Zn₀.₅₉Y₀.₂₈B₀.₁₃Ox glass; ML-r2SCAN (remark: a learned potential made the glass); εs: 13.9
As8Se3Si3Zn3 (P21/m, no. 11), (001) face; ML-r2SCAN+rVV10; ionization potential: 5.26 eV
CrOs6Ta (P2/m, no. 10); ML-r2SCAN; formation energy per atom: -0.05 eV/atom
Ba6GaN5 (P63/mcm, no. 193), temperature: 300 K; ML-r2SCAN; lattice thermal conductivity without isotope scattering: 1.36 W/(m K)
C2Ir4SbSn (P-6m2, no. 187); ML-r2SCAN; formation energy per atom: 0.11 eV/atom
non-crystalline GaGeAsS (atomic ratio Ga:Ge:As:S = 8:30:31:31); ML-r2SCAN+D3 (remark: a learned potential made the glass); estimated band gap Eg excluding band-tail states: 1.46 eV
B6CrCu6Mn4V (Pm, no. 6), (110) face; ML-r2SCAN; surface formation energy: 2.29 J/m²
BaNa2Te (I4/mmm, no. 139); ML-r2SCAN+rVV10; estimated band gap: 0.00 eV
FePt4Ti3 (P4/mmm, no. 123); ML-r2SCAN; unscreened plasma frequency: 4.44 eV
InNbO4(11-1) grown on hexagonal MoTe2(0001); ML-r2SCAN+rVV10 with HSE06 band edges; valence-band offset (InNbO4 minus MoTe2): -2.78 eV
non-crystalline GeSbSe (atomic ratio Ge:Sb:Se = 24:5:71); ML-r2SCAN+rVV10 (remark: a learned potential made the glass); formation energy E_f: -0.16 eV/atom
interface of GaAs0.25P0.75 with Al0.75Ga0.25As0.5P0.5, strained to InAs (110); ML-HSE06 + SOC (remark: this method failed a lab check); valence-band offset (GaAs0.25P0.75 minus Al0.75Ga0.25As0.5P0.5): 0.32 eV
non-crystalline InTeSe (atomic ratio In:Te:Se = 46:13:41); ML-r2SCAN+rVV10 (remark: a learned potential made the glass); formation energy E_f: -0.46 eV/atom
BiHo2Ir2 (P4/mbm, no. 127), (310) face; ML-r2SCAN; work function φ: 3.68 eV
ORaSZn (Cmcm, no. 63); ML-r2SCAN (remark: without LO-TO splitting); ω_max(Γ): 571 1/cm
AgF6IrK (C2, no. 5); ML-HSE06; estimated band gap: 1.92 eV
stack with a mixed oxide of barium (75%) and strontium (25%) between amorphous SiO2 and amorphous HfO2; ML-r2SCAN (remark: a learned potential made the glass; this method failed a lab check; the HfO2 is largely crystalline); Vth change: -1.325 V
Mo, isolated Ru impurity; ML-r2SCAN; enthalpy of solution from the pure element: 0.60 eV
C9H12NiNO4 (P21); ML-r2SCAN+rVV10; mh: 16.1 m₀
LaSc3O6 (Pc); ML-r2SCAN+D4 (remark: without LO-TO splitting); ω_max(Γ): 676 1/cm
Ca3Cl2O4Si (P-1, no. 2), temperature: 300 K; ML-r2SCAN; lattice thermal conductivity without isotope scattering: 1.39 W/(m K)
Ca5Fe2O9 (P321, no. 150), temperature: 300 K; ML-r2SCAN; lattice thermal conductivity without isotope scattering: 2.36 W/(m K)
non-crystalline Hf16.2Zr8.6Y7.3Ti2.4O65.5; ML-r2SCAN with HSE06's shift (remark: a learned potential made the glass; this method failed a lab check); estimated optical band gap (Tauc): 4.63 eV
BiBr6Na2Tl (R3, no. 146); ML-r2SCAN+rVV10; mh: 1.20 m₀
Pd3S8Zr (R-3m, no. 166), Pd vacancy, at the chemical potential limit most favorable to the defect; ML-r2SCAN+rVV10 with HSE06 band edges (remark: further charges may be stable); formation energy for EF in the middle of the band gap: 2.21 eV
Sr2Rh4AuSb3 (P-4m2); ML-r2SCAN; B0: 108 GPa
CuCl(100) on Ti2AlC(0001), lattice match 2; ML-r2SCAN+rVV10 (remark: this method failed a lab check); work of separation per unit area: 3.48 J/m²
amorphous Al0.9P0.1O1.6/1L MoS2 insulator-semiconductor interface; ML-r2SCAN with hybrid band edges (remark: a learned potential made the glass; this method failed a lab check); electron injection barrier: 2.33 eV
ScAlN2(110) [wurtzite (10-10)] grown on SrTiO3(100); ML-r2SCAN+rVV10 with HSE06 band edges; valence-band offset (ScAlN2 minus SrTiO3): 1.27 eV
1L ZrS3/Mg(10-10); ML-r2SCAN+rVV10; unrelaxed interfacial cleavage energy: 2.45 J/m²
AgMg6Pt2 (P-3m1, no. 164); ML-r2SCAN; unscreened plasma frequency: 6.49 eV
Ti3Ag–amorphous SiO2 interface; ML-r2SCAN (remark: a learned potential made the glass; this method failed a lab check); effective work function: 3.83 eV